Calculated results with some random noise added

| Crystal | Symmetry | System | Functional | Remark | Result |
|---|---|---|---|---|---|
| hexagonal GaN | - | (As(N) + C(Ga)) complex | approximate HSE | As_N–C_Ga(+5) may not be converged; As_N–C_Ga can rearrange into a lower defect | binding energy for As(N)^{+} + C(Ga)^{2+} + 2 h⁺ -> (As(N)-C(Ga))^{5+} (positive = bound) 2.26 eV |
| 4H-SiC | P63mc | B on C's site next to F on C's site | approximate HSE | - | binding energy for neutral defects (positive = bound) 3.13 eV |
| ordered Hf0.5Zr0.5O2 | #7 | (La(Hf) + Mg(Hf)) complex, an ordered alloy | approximate HSE | - | binding energy for Fermi level at the conduction band minimum (positive = bound) -0.23 eV |
| alpha-quartz SiO2 | P3221 | As on Si's site next to Ga on Si's site | approximate HSE | - | binding energy for neutral defects (positive = bound) 4.34 eV |
| monoclinic ZrO2 | - | (Ca(Zr) + Ti(Zr)) complex | approximate HSE | - | binding energy for Ca(Zr)^{2-} + Ti(Zr)^{-} -> (Ca(Zr)-Ti(Zr))^{3-} (positive = bound) -0.3 eV |
| sinoite (Si2N2O) | - | (P(Si) + P(Si)) complex | approximate HSE | some electrons of P_Si–P_Si(-4) may be the host's own; P_Si–P_Si(-4) may not be converged; some electrons of P_Si(-3) may be the host's own | binding energy for P(Si)^{3-} + P(Si)^{-} -> (P(Si)-P(Si))^{4-} (positive = bound) -0.63 eV |
| zinc-blende AlAs | #216 | (O(As) + Te(As)) complex | approximate HSE | - | binding energy for O(As)^{+} + Te(As)^{+} -> (O(As)-Te(As))^{2+} (positive = bound) -0.53 eV |
| MgO | #225 | (F(O) + Li(Mg)) complex | approximate HSE | - | binding energy for Fermi level at the valence band maximum (positive = bound) 0.02 eV |
| diamond-cubic Ge | Fd-3m | B on Ge's site next to S on Ge's site | approximate HSE | - | binding energy for Fermi level at the valence band maximum (positive = bound) 0.45 eV |
| diamond cubic Si | - | (Zn(Si) + V(Si)) complex | approximate HSE | - | binding energy for neutral defects (positive = bound) 2.4 eV |
| bixbyite In2O3 | - | (Hf(In) + N(O)) complex | approximate HSE | - | binding energy for Hf(In)^{+} + N(O)^{-} -> (Hf(In)-N(O))^{0} (positive = bound) 0.06 eV |
| tungstenite (WS2) | #194 | (Cl(S) + Ta(W)) complex | approximate HSE | - | binding energy for Fermi level at the conduction band minimum (positive = bound) 0.36 eV |
| h-BN | #194 | (Mg(B) + H(i)) complex | approximate HSE | - | binding energy for Fermi level at the valence band maximum (positive = bound) 1.47 eV |
| cubic diamond (C) | - | (B(C) + Si(C)) complex | approximate HSE | - | binding energy for neutral defects (positive = bound) -0.05 eV |
| InGaZnO4 | #10 | (Al(Ga) + N(O)) complex, an ordered alloy | approximate HSE | the host may rearrange around N_O(+2) | binding energy for Al(Ga)^{0} + N(O)^{2+} -> (Al(Ga)-N(O))^{2+} (positive = bound) 0.06 eV |
| beta-Si3N4 | - | (C(Si) + O(i)) complex | approximate HSE | C_Si–O_i(+2) can rearrange into a lower defect; C_Si–O_i can rearrange into a lower defect; the host may rearrange around C_Si–O_i(+2) | binding energy for C(Si)^{+} + O(i)^{+} -> (C(Si)-O(i))^{2+} (positive = bound) 0.87 eV |